Surrogate-model predictions for known or invented materials (not simulated directly)

At the ML-r2SCAN meta-GGA level, O in Al at 400 K shows a grain-boundary segregation free energy ΔG_seg of -0.37 eV.
According to ML-r2SCAN meta-GGA, Au-doped Cu at 550 K has a grain-boundary segregation free energy ΔG_seg of -0.33 eV.
According to ML-r2SCAN meta-GGA, Au in Cu at 900 K has a grain-boundary segregation free energy ΔG_seg of -0.32 eV.
According to ML-r2SCAN meta-GGA, Zr-doped Al at 800 K has a grain-boundary segregation free energy ΔG_seg of -0.43 eV.